Estimates, from a fitted model

For each compound: ML-estimated volume per atom [Å³]; ML-estimated Young's modulus [GPa]
La0.7Eu0.3O0.94, 17.2 154
In2Fe3Cl4O4 (Cmce), 17.4 58
V2Sn5, 21 117
Mg5H9SN3, 10.8 69
Ho5C2Br9, 28 36.6
CrH6CF3ClO3, 11.0 26.6
Cu2Mn2Br2O5, 15.6 55
Ag2CdSnS4, 24 41.3
LaZrAgS4, 23 67
Si0.01Ge0.99O2, 11.6 149
Ca0.08Ba0.92MoO4, 16.3 69
digallium monoxide, 15.3 86
H5P3O10 (P-1), 10.6 36.8
K4Cu7Sn2, 25 40.2
Sr2LiReN4, 15.1 98
SiBr12N2O4F6, 24 12.7
MoSe6Sr3, 28 42.6
NaZrSi2S7 (P-1), 23 42.9
As4Cl2Mg7O16 (Pbca), 13.0 109
Nd4Zn3Ag6Sn3Se18, 25 55
NdFe2Si, 16.9 131
Sb2Cl18C6O3, 25 10.6
AsTi2O2F6, 13.8 48.7
CeSi2Pd, 18.9 146
Li2Zr2O6CsH5Te, 14.3 46.9
PrB2C, 12.2 239
CsAuC2N2, 26 18.1
GdAsNi, 18.6 129
YP2Cl2O6, 16.8 58
Te0.95P0.05O2Cl2 (Pmc21), 22 24.6
BaMnSi, 26 52
La6Mn9Co3Ir2O17, 13.7 134